At the ML-r2SCAN+rVV10 level, Zr3Y6N8F2 (No. 2) shows a G-modulus of 114 GPa.
According to ML-r2SCAN+rVV10, C22H28Br6O8Cd (P-1) has a G-modulus of 6.1 GPa.
At the ML-r2SCAN level, Pb4Pt18Ru3PdGa6 (No. 8) shows a G-modulus of 52 GPa.
According to ML-r2SCAN+rVV10, Ga3InGe3 (No. 31) has a G-modulus of 39.6 GPa.